Rough figures, taken from calculations and perturbed at random

BN, Ga_i in charge state +1, hexagonal
functional: approximate HSE06
energy barrier for diffusion (excluding formation) (within the (0 0 1) plane): 0.12 eV